ML-r2SCAN+rVV10 gives Sb(0001) on a B-terminated MgB2(0001) (aluminium diboride type) substrate (remark: this method failed a lab check) a work of separation W_sep of 1.34 J/m².